{"compound": "PrMg(100) on Lu2WO6(001)", "method": "ML-r²SCAN+rVV10 with HSE06 band edges", "remark": "this method failed a lab check; 4f levels left out", "electron barrier [eV]": 0.48}
{"compound": "PrCd(110) on Nb2O5(100)", "method": "ML-r²SCAN+rVV10 with HSE06 band edges", "remark": "this method failed a lab check; 4f levels left out", "electron barrier [eV]": 0.25}
{"compound": "SrAg5(10-10) on Lu2O3(110)", "method": "ML-r²SCAN+rVV10 with HSE06 band edges", "remark": "this method failed a lab check", "electron barrier [eV]": 1.79}
{"compound": "TaB2(0001) on MgSb2O6(101)", "method": "ML-r²SCAN+rVV10 with HSE06 band edges", "remark": "this method failed a lab check", "electron barrier [eV]": -0.11}
{"compound": "HfN(100) on SrZn2P2(0001), fit 2", "method": "ML-r²SCAN+rVV10 with HSE06 band edges", "remark": "this method failed a lab check", "electron barrier [eV]": 0.33}
{"compound": "monoclinic MoO2(10-1) on MoSe2(0001)", "method": "ML-r²SCAN+rVV10 with HSE06 band edges", "remark": "this method failed a lab check", "electron barrier [eV]": 1.06}
{"compound": "Pd(100) on rhombohedral Al2O3(0001)", "method": "ML-r²SCAN+rVV10 with HSE06 band edges", "remark": "this method failed a lab check", "electron barrier [eV]": 5.17}
{"compound": "CuAu(101) on Cu2ZnGeS4(001)", "method": "ML-r²SCAN+rVV10 with HSE06 band edges", "remark": "this method failed a lab check", "electron barrier [eV]": 0.71}
{"compound": "Fd-3m SrPd2(110) on Fd-3m ZnGa2O4(110), fit 3", "method": "ML-r²SCAN+rVV10 with HSE06 band edges", "remark": "this method failed a lab check", "electron barrier [eV]": 0.82}
{"compound": "PdCu3(100) on rhombohedral LaAlO3(01-12)", "method": "ML-r²SCAN+rVV10 with HSE06 band edges", "remark": "this method failed a lab check", "electron barrier [eV]": 2.65}
{"compound": "Fm-3m Pd(100) on F-43m GaAs(110)", "method": "ML-r²SCAN+rVV10 with HSE06 band edges", "remark": "this method failed a lab check", "electron barrier [eV]": 0.71}
{"compound": "W5Si3(110) on ScBO3(10-14)", "method": "ML-r²SCAN+rVV10 with HSE06 band edges", "remark": "this method failed a lab check", "electron barrier [eV]": 1.95}